| crystal | symmetry | system | functional | remark | result |
|---|---|---|---|---|---|
| SrMgZnF6 | P-31c, trigonal | point defect O_F, at the chemical potential limit most favorable to the defect | ML-r2SCAN with HSE06 band edges | further charges may be stable | defect formation enthalpy with the Fermi energy at midgap 1.9 eV |
| Ag3Sn2Si3P6 | I-43m, cubic | point defect Se_P, at the chemical potential limit most favorable to the defect | ML-r2SCAN with HSE06 band edges | further charges may be stable | defect formation enthalpy with the Fermi energy at midgap 1.3 eV |
| BaZn2O3 | Immm, orthorhombic | point defect Eu_Zn, at the chemical potential limit most favorable to the defect | ML-r2SCAN with HSE06 band edges | further charges may be stable | defect formation enthalpy with the Fermi energy at midgap 0.8 eV |
| germanium diselenide (GeSe2) | Fdd2, orthorhombic | point defect O_Se, at the chemical potential limit most favorable to the defect | ML-r2SCAN+rVV10 with HSE06 band edges | further charges may be stable | defect formation enthalpy with the Fermi energy at midgap 0.5 eV |
| In4Sn3O12 | P-1, triclinic | point defect As_i | an ML model of the study of a defect (r2SCAN, against HSE06's band edges) | further charges may be stable | ΔE_f of the defect at midgap under optimal growth conditions for its formation -1.6 eV |
| In2Ga7TeAs9 | P222, orthorhombic | point defect Tm_In | an ML model of the study of a defect (r2SCAN, against HSE06's band edges) | further charges may be stable | ΔE_f of the defect at midgap under optimal growth conditions for its formation 1.7 eV |
| Hf3Ni3Bi4 | I-43d, cubic | point defect Ni_Hf, at the chemical potential limit most favorable to the defect | ML-r2SCAN with HSE06 band edges | further charges may be stable | defect formation enthalpy with the Fermi energy at midgap 2.5 eV |
| Sc2CF2 | P-3m1, trigonal | point defect Mg_Sc, at the chemical potential limit most favorable to the defect | ML-r2SCAN+rVV10 with HSE06 band edges | further charges may be stable | defect formation enthalpy with the Fermi energy at midgap 1.7 eV |
| AgCa2AlSe4 | I-42m | Se vacancy, in the growth that favours it most | ML-r2SCAN+rVV10 with HSE06 band edges | further charges may be stable | defect formation enthalpy with the Fermi energy at midgap 2.8 eV |
| MgAl2GeAs4 | I-42m, tetragonal | point defect V_As, at the chemical potential limit most favorable to the defect | ML-r2SCAN with HSE06 band edges | further charges may be stable | defect formation enthalpy with the Fermi energy at midgap 2.8 eV |
| barium selenide (BaSe) | Fm-3m, cubic | point defect Sr_Se, at the chemical potential limit most favorable to the defect | ML-r2SCAN+rVV10 with HSE06 band edges | further charges may be stable | defect formation enthalpy with the Fermi energy at midgap 0.8 eV |
| Mg2YO2(AsO4) | Cmc2_1, orthorhombic | point defect V_Mg, at the chemical potential limit most favorable to the defect | ML-r2SCAN with HSE06 band edges | further charges may be stable | defect formation enthalpy with the Fermi energy at midgap 2.4 eV |
| CuScSe2 | Pnma, orthorhombic | point defect Ni_Cu, at the chemical potential limit most favorable to the defect | ML-r2SCAN+rVV10 with HSE06 band edges | further charges may be stable | defect formation enthalpy with the Fermi energy at midgap 0.6 eV |
| MgCd4S5 | I-4m2, tetragonal | point defect V_S, at the chemical potential limit most favorable to the defect | ML-r2SCAN+rVV10 with HSE06 band edges | further charges may be stable | defect formation enthalpy with the Fermi energy at midgap 1.3 eV |
| BaMgCd5Te7 | R32 | Te vacancy, in the growth that favours it most | ML-r2SCAN+rVV10 with HSE06 band edges | further charges may be stable | defect formation enthalpy with the Fermi energy at midgap 1.5 eV |
| gallium nitride (GaN) | P6_3mc, hexagonal | point defect Si_Ga, at the chemical potential limit most favorable to the defect | ML-r2SCAN with HSE06 band edges | further charges may be stable | defect formation enthalpy with the Fermi energy at midgap -0.6 eV |
| Sr2GaSbO6 | I4/m, tetragonal | point defect N_Sb, at the chemical potential limit most favorable to the defect | ML-r2SCAN with HSE06 band edges | further charges may be stable | defect formation enthalpy with the Fermi energy at midgap 6.6 eV |
| CaY2GeO6 | R3 | Co on Ca's site, in the growth that favours it most | ML-r2SCAN with HSE06 band edges | further charges may be stable | defect formation enthalpy with the Fermi energy at midgap 0.2 eV |
| CuAl3P2Se2 | P-4m2 | interstitial H, in the growth that favours it most | ML-r2SCAN with HSE06 band edges | further charges may be stable | defect formation enthalpy with the Fermi energy at midgap 1.8 eV |
| barium titanate (BaTiO3) | I4/m, tetragonal | point defect La_Ba, at the chemical potential limit most favorable to the defect | ML-r2SCAN with HSE06 band edges | further charges may be stable | defect formation enthalpy with the Fermi energy at midgap -1.6 eV |
| Sr3P14 | P2_1/c, monoclinic | point defect C_P, at the chemical potential limit most favorable to the defect | ML-r2SCAN with HSE06 band edges | further charges may be stable | defect formation enthalpy with the Fermi energy at midgap 2.1 eV |
| AgAlTeSe | I2_12_12_1, orthorhombic | point defect Mg_Al, at the chemical potential limit most favorable to the defect | ML-r2SCAN+rVV10 with HSE06 band edges | further charges may be stable | defect formation enthalpy with the Fermi energy at midgap 0.5 eV |
| SrSnO3 | I4/mcm | N on O's site, in the growth that favours it most | ML-r2SCAN with HSE06 band edges | further charges may be stable | defect formation enthalpy with the Fermi energy at midgap 3.0 eV |
| LiAl3As2Te2 | P-4m2 | As vacancy, in the growth that favours it most | ML-r2SCAN+rVV10 with HSE06 band edges | further charges may be stable | defect formation enthalpy with the Fermi energy at midgap 2.9 eV |
| CuInW2O8 | C2/c, monoclinic | point defect Cr_In, at the chemical potential limit most favorable to the defect | ML-r2SCAN with HSE06 band edges | further charges may be stable | defect formation enthalpy with the Fermi energy at midgap 0.5 eV |
| GaSiAs | Imm2 | Ge on As's site, in the growth that favours it most | ML-r2SCAN+rVV10 with HSE06 band edges | further charges may be stable | defect formation enthalpy with the Fermi energy at midgap 0.1 eV |
| Ag2In2Se3S | C2, monoclinic | point defect Na_i | an ML model of the study of a defect (r2SCAN+rVV10, against HSE06's band edges) | further charges may be stable | ΔE_f of the defect at midgap under optimal growth conditions for its formation 0.9 eV |
| AgMg2InSe4 | I-42m, tetragonal | point defect Sr_Ag, at the chemical potential limit most favorable to the defect | ML-r2SCAN+rVV10 with HSE06 band edges | further charges may be stable | defect formation enthalpy with the Fermi energy at midgap 1.3 eV |
| Cs3Ga2(AsO4)3 | Cmc2_1, orthorhombic | point defect Cs_As, at the chemical potential limit most favorable to the defect | ML-r2SCAN with HSE06 band edges | further charges may be stable | defect formation enthalpy with the Fermi energy at midgap 5.2 eV |
| CaAg2WS4 | Pma2, orthorhombic | point defect S_i, at the chemical potential limit most favorable to the defect | ML-r2SCAN+rVV10 with HSE06 band edges | further charges may be stable | defect formation enthalpy with the Fermi energy at midgap 0.8 eV |
| Cu2SiSe3 | Cmc2_1, orthorhombic | point defect H_i | an ML model of the study of a defect (r2SCAN+rVV10, against HSE06's band edges) | further charges may be stable | ΔE_f of the defect at midgap under optimal growth conditions for its formation 1.3 eV |
| zinc oxide (ZnO) | P6_3mc, hexagonal | point defect Al_Zn, at the chemical potential limit most favorable to the defect | ML-r2SCAN with HSE06 band edges | further charges may be stable | defect formation enthalpy with the Fermi energy at midgap -1.2 eV |